Formula, Symmetry, System, Functional, Result
Nb2NSe2, "R-3m, No. 166", (01-18) surface, an ML model of the study of adsorption in HSE06 (starting from r²SCAN's structures), energy of sulfur adsorption with the Heyd–Scuseria–Ernzerhof (HSE06) functional -0.3 eV
CaTi3Cu3As2Rh4, "P-3m1, No. 164", (11-20) surface, ML-RPBE, RPBE Ead(CO) -1.7 eV